These calculated values have been blurred a little, so none is exact.

System: the junction between AlP1−xSbx (x = 0.9375) and GaP1−xSbx (x = 0.875) on a (001) GaSb substrate; functional: approximate HSE06+SOC; valence band offset of AlP0.0625Sb0.9375 with respect to GaP0.125Sb0.875: -0.6 eV.
Approximate r2SCAN puts the Em (3D) for P migration by the vacancy mechanism in BAs (F-43m, zinc-blende, on As's site, paired with a vacancy of As, charge -1, unpaired electrons: 2) (remark: In r2SCAN the search met a form with two or more host atoms on other elements' sites, 4.1 eV under the path's top) at about 6.43 eV.
The approximate PBE0 double donor level (+2/+1) above Ev for F incorporated on the O sublattice paired with an interstitial F atom in monoclinic ZrO2 (remark: F_O–F_i(+2) can rearrange into a lower defect; F_O–F_i can rearrange into a lower defect) is 0.75 eV.
Here the average segregation energy per defect for the Cu Σ5(210) GB (structure 2) co-doped with C (interstitial site 2) and O (loose substitutional site) is given by approximate r2SCAN (Ansatz, on a learned potential's structure, mesh ang: 45) as about -1.15 eV.
Modelling substitutional C paired with an interstitial Fe atom in diamond cubic Si with approximate r2SCAN, one finds that the complex binding energy for (C_{Si}-Fe_{i})^{×} from C_{Si}^{×} + Fe_{i}^{×} (energy cost of separating the pair) is -0.08 eV.
Note that the approximate r2SCAN+rVV10 interfacial work of separation for AcH2(110) [Fm-3m] grown on ZnSe(110) [F-43m] (remark: this method failed a lab check: work of separation) is about 1.04 J m-2.
The approximate HSE06 functional places the complex binding energy for (C_{O}-La_{Hf})^{••} from C_{O}^{•••} + La_{Hf}′ (energy cost of separating the pair) for C on O's site next to La on Hf's site in monoclinic HfO2 (P21/c) at about 0.9 eV.
Q: What is the approximate r2SCAN+rVV10 unrelaxed work of adhesion for monolayer WSSe (S side down) on NbN(100)? A: about 1.10 J m-2.
When C2/c PrNbO4(110) on P63mc CdS(11-20) (remark: 4f levels left out) is treated with approximate r2SCAN+rVV10 with HSE06 band edges, the valence band offset of PrNbO4 with respect to CdS is about -0.2 eV.
System: a germanium–oxygen divacancy in rutile GeO2 (remark: v_Ge–v_O can rearrange into a lower defect); functional: approximate r2SCAN; lowest energy found at a separation of 4.41 Å relative to the nearest-neighbor pair (charge state -2): about 1.99 eV.
Approximate r2SCAN+rVV10 with HSE06 band edges | CH on CaFI (remark: this method failed a lab check: barrier for holes) | valence band offset of CaFI with respect to CH | -1.58 eV
The approximate r2SCAN+rVV10 value of the unrelaxed work of adhesion for single-layer ZrS3 on a Sb(01-12) electrode is about 0.32 J m-2.
For vacancy-mediated Si diffusion on the Ta sublattice in bcc Ta, the diffusion activation energy expected from approximate r2SCAN is 3.6 eV.
We consider C_i in the a-Co0.50Si0.50 layer of a contact to Si (site 1, coordination shell of 3 Si, sample #1), for which the approximate HSE06+SOC segregation energy relative to the bulk is about -1.1 eV.
The table lists the approximate r2SCAN+rVV10 with HSE06 band edges conduction band offset of ZrSeS with respect to Mo0.75W0.25S2 for a vertical ZrSeS/MoxW1−xS2 (x = 0.75) heterostructure of monolayers as -0.82 eV.
Here the valence band offset of InAs0.875Sb0.125 with respect to In0.625Ga0.375As0.75Sb0.25 for the junction between InAs1−xSbx (x = 0.125) and In0.625Ga0.375As0.75Sb0.25 on a (001) InAs substrate is given by approximate HSE06+SOC as about -0.15 eV.
The approximate r2SCAN (VASP, unrelaxed, k points: 4, spin orbit: False) data give the change in electron Schottky barrier height for silicon contacted by amorphous Pt0.50Si0.50 (sample 1) with Sb in place of Si at site 1 of plane 1 (4 neighboring Si atoms) as about -0.4 eV.
